Estimates, from a fitted model

Columns: ML-estimated band gap [electron-volts]; ML-estimated characteristic Debye temperature [K]; ML-estimated volume per atom [Å³]
Zn0.23Mn0.77Ga2Se4 = 2.5, 240, 25
Ga2Se0.7Te2.3 = 1.2, 200, 30
Cs2SnI2Br3.8N0.2 = 1.6, 100, 39
In0.1B0.9N (F-43m) = 4.8, 1100, 8.1
Na3Mo0.92W0.08ClO4 = 4.6, 310, 16.7
HgBr0.7Cl0.3 (I4/mmm) = 2.8, 110, 29
Ca0.25Ba0.75GeO3 = 4.8, 370, 15.9
Cl22Pd3Rb6SSm2 = 2.0, 160, 29
NdAg3S3 = 1.8, 210, 21
Sb0.64Bi0.36SI = 1.7, 140, 30
In0.24Al0.76Sb (F-43m) = 1.5, 270, 30
Ce2H22Pd2Sr4Yb3 = 1.6, 330, 12.3
BiBr4FeSe = 1.6, 130, 30
BiClO3Te = 3.1, 210, 17.8
BaKS3Tb = 3.5, 260, 28
In0.8Hg0.2GeTe3 = 0.8, 160, 32